{"formula": "a-Al-Si-Ta-O (cation ratio Al:Si:Ta = 52:27:21)", "xc": "ML-r²SCAN with HSE06's shift", "remark": "a learned potential made the glass; this method failed a lab check", "estimated optical band gap Eg from the Tauc plot [eV]": 5.1}
{"formula": "amorphous scandium-silicon-selenium (23 at.% Sc, 13 at.% Si and 64 at.% Se)", "xc": "ML-r²SCAN with HSE06's shift", "remark": "a learned potential made the glass; this method failed a lab check", "estimated optical band gap Eg from the Tauc plot [eV]": 2.3}
{"formula": "amorphous arsenic-antimony-tellurium-selenium (39 at.% As, 31 at.% Sb, 23 at.% Te and 7 at.% Se)", "xc": "ML-r²SCAN with HSE06's shift", "remark": "a learned potential made the glass; this method failed a lab check", "estimated optical band gap Eg from the Tauc plot [eV]": 0.5}
{"formula": "a-Al-Sr-La-O (cation ratio Al:Sr:La = 46:38:16)", "xc": "ML-r²SCAN with HSE06's shift", "remark": "a learned potential made the glass; this method failed a lab check", "estimated optical band gap Eg from the Tauc plot [eV]": 5.3}
{"formula": "amorphous P40Ge27S33", "xc": "ML-r²SCAN with HSE06's shift", "remark": "a learned potential made the glass; this method failed a lab check", "estimated optical band gap Eg from the Tauc plot [eV]": 1.3}
{"formula": "amorphous indium-niobium-arsenic-selenium (39 at.% In, 23 at.% Nb, 21 at.% As and 17 at.% Se)", "xc": "ML-r²SCAN with HSE06's shift", "remark": "a learned potential made the glass; this method failed a lab check", "estimated optical band gap Eg from the Tauc plot [eV]": 1.2}
{"formula": "a-Sr-Nb-O (cation ratio Sr:Nb = 51:49)", "xc": "ML-r²SCAN with HSE06's shift", "remark": "a learned potential made the glass; this method failed a lab check", "estimated optical band gap Eg from the Tauc plot [eV]": 4.8}
{"formula": "amorphous germanium-silicon-sulfur (16 at.% Ge, 41 at.% Si and 43 at.% S)", "xc": "ML-r²SCAN with HSE06's shift", "remark": "a learned potential made the glass; this method failed a lab check", "estimated optical band gap Eg from the Tauc plot [eV]": 1.7}
{"formula": "a-Hf31.7Al5.6O44.5N18.2", "xc": "ML-r²SCAN with HSE06's shift", "remark": "a learned potential made the glass; this method failed a lab check", "estimated optical band gap Eg from the Tauc plot [eV]": 3.8}
{"formula": "amorphous Ti86P14 oxide", "xc": "ML-r²SCAN with HSE06's shift", "remark": "a learned potential made the glass; this method failed a lab check", "estimated optical band gap Eg from the Tauc plot [eV]": 4.1}
{"formula": "a-Hf-La-Zr-Y-O (cation ratio Hf:La:Zr:Y = 40:31:25:4)", "xc": "ML-r²SCAN with HSE06's shift", "remark": "a learned potential made the glass; this method failed a lab check", "estimated optical band gap Eg from the Tauc plot [eV]": 5.3}
{"formula": "amorphous silicon-tellurium (7 at.% Si and 93 at.% Te)", "xc": "ML-r²SCAN with HSE06's shift", "remark": "a learned potential made the glass; this method failed a lab check", "estimated optical band gap Eg from the Tauc plot [eV]": 0.6}